* MnNb2Sb2As3P3O24 [R-3m]: ML-r²SCAN+U shifted to the HSE06 gap refractive index at 589 nm 1.86
* Sr2Nd4InGe3 [P-4m2]: ML-DFT (r2SCAN) permittivity at 633 nm (ε1) 5.2
* Ca3Ga3AlGe2 [P-62m]: ML-DFT (r2SCAN) Debye temperature 321 K
* Cr20H20I2N8 [P-1]: ML-hybrid DFT (HSE06) predicted least direct gap with spin-orbit coupling 1.20 eV
* KSr3Zn8GaAu10 [P4/mmm]: ML-DFT (r2SCAN) mean sound speed 1.45 km/s
* ZrScSn3Pt [P4/mmm]: ML-DFT (r2SCAN) Debye temperature 239 K
* Mg2In2Te5 [R3m]: ML-r²SCAN+U+rVV10 density 5.03 g/cm³
* ordered Zn0.5Mg0.5S [I-42d]: ML-r²SCAN+rVV10 vibrational free energy (50 K) 42.9 meV/atom
* In0.125Ga0.875P/GaP on GaP(001): ML-HSE06 with spin–orbit coupling predicted first layer's gap 2.10 eV
* Rb2WCl4F2 [C2/m]: ML-r²SCAN+U+rVV10 shifted to the HSE06 gap predicted onset above band gap 1.577 eV
* Y2OsI2 [R-3m]: ML-r²SCAN+rVV10 Debye temperature 166 K
* Ca3O2Sc3 [Cmcm]: ML-DFT (r2SCAN) interband ε2 (5 eV) 3.25
* SrSiAs2 [I4/mcm]: ML-r²SCAN+rVV10 Young's modulus 82 GPa
* Ca2ZrB2O7 [P-42_1m]: ML-DFT (r2SCAN) elastic constant (C11) 270 GPa
* KBiS2 [I41/amd]: ML-DFT (r2SCAN) predicted least direct gap 1.33 eV
* SrCa2Zn6 [P6/mmm]: ML-DFT (r2SCAN) predicted band gap with spin-orbit coupling 0.00 eV
* CuNiTeO5 [Cmcm]: ML-r²SCAN+U longitudinal sound speed 5.91 km/s
* Mg6Cu2Zn [Immm]: ML-DFT (r2SCAN) interband ε2 (1.25 eV) 47.5
* CaThV2O8 [I-4m2]: ML-DFT (r2SCAN) hole mass (in the ab plane) 3.9 m_e
* Cu2MgSiSe2S2 [Fmm2]: ML-DFT (r2SCAN) highest longitudinal phonon frequency at gamma 497 cm-1
* Sn5Ga4Te [I4/mmm]: ML-DFT (r2SCAN) elastic constant (C33) 89 GPa
* Rh2ZnGa2 [P4/mbm]: ML-DFT (r2SCAN) permittivity at 633 nm (ε2) 13.5
* ordered Zr0.25Ti0.75O2 [Cmmm]: ML-r²SCAN+U Young's modulus 283 GPa
* NaLaNiWO6 [P2_1]: ML-r²SCAN+U and HSE06 largest thickness coupling k2 1.03 %
* ScPd3Sn2 [P63/mmc]: ML-DFT (r2SCAN) interband ε2 (1.25 eV) 23.2
* Ti3Ru3Ga2 [Pmmm]: ML-DFT (r2SCAN) density 8.47 g/cm³
* Ti2Al6GeO15 [Cmcm]: ML-DFT (r2SCAN) electron polaron binding 386 meV
* Ti5AuZn6 [Cmmm]: ML-DFT (r2SCAN) resistivity times mean free path 19.7 ×10⁻¹⁶ Ω m²
* amorphous Nb46Y19Sr20Si15 oxide: ML-r²SCAN+rVV10 (remark: a learned potential made the glass) mean coordination of the cations 5.94
* Sr3Mg7Ag2 [R-3m]: ML-DFT (r2SCAN) lowest plasmon 9.2 eV
* MgBi(BO3)2 [R-3]: ML-DFT (r2SCAN) electron mass (in the ab plane) 1.47 m_e
* Sc4NiCu2Al [R-3m]: ML-DFT (r2SCAN) lowest plasma frequency 3.80 eV